| compound | symmetry | functional | remark | estimated dE_g/d ln V [eV] |
|---|---|---|---|---|
| Cr2Sn3MoPd3O18 | #45 | ML-r2SCAN+U | - | -0.97 |
| NaCd(NO2)3 | R3 | ML-DFT (r2SCAN) | - | 1.59 |
| barium orthoborate | #167 | ML-DFT (r2SCAN) | - | -6.03 |
| AgBi2Cr3Se8 | R3m | ML-DFT (r2SCAN) | - | 0.56 |
| Pb4Mn2O7 | #14 | ML-r2SCAN+U | - | 0.93 |
| Tl2Fe2O5 | #2 | ML-r2SCAN+U | - | -0.19 |
| Ac2MgSe4 | #227 | ML-r2SCAN+rVV10 | - | 1.27 |
| Cs2Se5 | #19 | ML-r2SCAN+rVV10 | - | 0.64 |
| NbH9Se8I4O3 | #15 | ML-r2SCAN+rVV10 | - | 1.18 |
| BH7CuO9 | C2/c | ML-r2SCAN+rVV10 | - | 1.19 |
| LaTi2(PO4)3 | #167 | ML-r2SCAN+U | - | -1.08 |
| NdCoF5 | #15 | ML-r2SCAN+U | 4f levels left out | 0.75 |
| Ta2O9 | #2 | ML-r2SCAN+rVV10 | - | -0.42 |
| KDy2Ta2Cu3S10 | Cmcm | ML-r2SCAN+rVV10 | 4f levels left out | 1.69 |
| FeGe2(CN)6 | #147 | ML-r2SCAN+rVV10 | - | 0.13 |
| SrLuAg2F11 | #65 | ML-DFT (r2SCAN) | - | 0.66 |
| Sr3Sc2SeO9 | #164 | ML-DFT (r2SCAN) | - | -6.09 |
| Ca6VCo3As2O18 | #14 | ML-r2SCAN+U | - | -0.37 |
| C6H6CuIO4 | #14 | ML-r2SCAN+rVV10 | - | 0.21 |
| Ti2Ni2RhTaSb2 | #12 | ML-DFT (r2SCAN) | - | -0.05 |
| CaMoF5 | #15 | ML-r2SCAN+U | - | -1.49 |
| CuW(GeO4)2 | #12 | ML-r2SCAN+U | - | 1.98 |
| Na2NbPF12 | #91 | ML-DFT (r2SCAN) | - | -0.42 |
| NaMoAsS | R3m | ML-r2SCAN+rVV10 | - | -0.22 |